Estimated by a model fitted to DFT

ML-r2SCAN+rVV10 run on Pm-3m MgPd(111) on Fd-3m YRh2(100) finished: work of separation W_sep = 2.94 J m⁻²
ML-r2SCAN+rVV10 run on SrMg (110)/PrMg2 (110) interface finished: work of separation W_sep = 1.4 J m⁻²